## K3AsO3Se [R3c]
ML-DFT (r2SCAN) results
stiffness matrix element C44: 12 GPa

## Po₂Ge₃PtSe₁₂ [C2/m]
ML-r2SCAN+rVV10 results
stiffness matrix element C44: 19 GPa

## Rh₄Sr₃Ge₄ [I-43m]
ML-DFT (r2SCAN) results
stiffness matrix element C44: 45 GPa

## Fe₅RhW₂ [Amm2]
ML-DFT (r2SCAN) results
stiffness matrix element C44: 97 GPa

## Mg₄SiN₄ [P2₁/c]
ML-DFT (r2SCAN) results
stiffness matrix element C44: 91 GPa

## Pd₇Ir₄Al₆Nb [P2₁/m]
ML-DFT (r2SCAN) results
stiffness matrix element C44: 84 GPa

## RbYSeO₃F₂ [P4/n]
ML-DFT (r2SCAN) results
stiffness matrix element C44: 19 GPa

## Ti₃IrS₆ [P6₃22]
ML-DFT (r2SCAN) results
stiffness matrix element C44: 69 GPa

## Ni₇CoIn₄Sc₈ [P-1]
ML-DFT (r2SCAN) results
stiffness matrix element C44: 50 GPa

## La4NiPd3 [P4/mmm]
ML-DFT (r2SCAN) results
stiffness matrix element C44: 14 GPa

## Rh6Ge2Au [Fm-3m]
ML-DFT (r2SCAN) results
stiffness matrix element C44: 97 GPa

## Cs2Ag2SnS4 [P2/c]
ML-r2SCAN+rVV10 results
stiffness matrix element C44: 10 GPa

## Ga₁₂HfDy₄ [Im-3m]
ML-DFT (r2SCAN) results
stiffness matrix element C44: 47 GPa

## TaGa4Y5 [P4/mmm]
ML-DFT (r2SCAN) results
stiffness matrix element C44: 61 GPa

## Sr₆Bi₄Te₂RhAu₆ [P31m]
ML-r2SCAN+rVV10 results
stiffness matrix element C44: 22 GPa

## Au₈MgSb₂ [C2/m]
ML-DFT (r2SCAN) results
stiffness matrix element C44: 20 GPa